Estimated by a model fitted to DFT

According to surrogate r2SCAN+rVV10, an YbSi2(10-11)/Al(100) junction has an interface separation energy of 1.5 J/m2. According to surrogate r2SCAN+rVV10, a Sc3InN(100)/ZrIr3(100) junction has an interface separation energy of 4.72 J/m2. At the surrogate r2SCAN+rVV10 level, KTaO3(110) covered by Sn(100) (remark: this method failed a lab check: a work of adhesion's change between two substrates) shows a work of interfacial separation per unit area of 0.56 J/m2. According to surrogate r2SCAN+rVV10, P63/mmc NbSe2(0001) on I4/mcm Zr2Ni(211) has an interface separation energy of 2.69 J/m2.